# Neural-network predictions for materials that may not exist

With ML-r2SCAN, we obtain for Co18Ge5Mo5C12 (Pm) an estimated E_gap of 0.00 eV.

Calculations on Li2CdGeS4 (Pmn21) with ML-r2SCAN yield an estimated E_gap of 2.83 eV.